Machine-learning estimates, not calculations

compound & symmetry & case & theory & result \\
\hline
2H-WSe2 & - & rhenium dopant on a tungsten site complexed with a molybdenum dopant on a tungsten site & estimated HSE06 & binding energy E_b for (Mo_{W}–Re_{W})⁺ from Mo_{W}⁰ + Re_{W}⁺ (positive if bound) -0.16 eV \\
diamond cubic Si & Fd-3m & copper in an interstitial position complexed with magnesium at a substitutional site & ML-estimated HSE06 & binding energy E_b for (Mg_{Si}–Cu_{i})⁺ from Mg_{Si}⁰ + Cu_{i}⁺ (positive if bound) 0.91 eV \\
alpha-quartz GeO2 & P3121 & Br on O's site next to interstitial Be & ML-estimated HSE06 & binding energy E_b for (Br_{O}–Be_{i})⁺ from Br_{O}⁺ + Be_{i}⁰ (positive if bound) 0.75 eV \\
beta-Ga2O3 & - & molybdenum dopant on a gallium site complexed with an indium dopant on a gallium site & ML-predicted HSE06 & binding energy E_b for Fermi level at the conduction band minimum (positive if bound) 0 eV \\
InGaZnO4 & P2/m & strontium dopant on a gallium site complexed with an aluminum dopant on a gallium site, compositionally ordered alloy & ML-HSE06 & binding energy E_b for (Al_{Ga}–Sr_{Ga})⁻ from Al_{Ga}⁰ + Sr_{Ga}⁻ (positive if bound) 0.06 eV \\
diamond-cubic Ge & - & nitrogen in an interstitial position complexed with nitrogen at a substitutional site & ML-HSE06 & binding energy E_b for (N_{Ge}–N_{i})⁰ from N_{Ge}⁰ + N_{i}⁰ (positive if bound) 2.08 eV \\
monoclinic ZrO2 & - & molybdenum dopant on a zirconium site complexed with a chlorine dopant on an oxygen site & estimated HSE06 & binding energy E_b for (Cl_{O}–Mo_{Zr})⁺ from Cl_{O}⁺ + Mo_{Zr}⁰ (positive if bound) 0.28 eV \\
m-HfO2 & - & oxygen self-interstitial complexed with an yttrium dopant on a hafnium site & ML-predicted HSE06 & binding energy E_b for Fermi level at the host's own trapped hole's level (positive if bound) 0.57 eV \\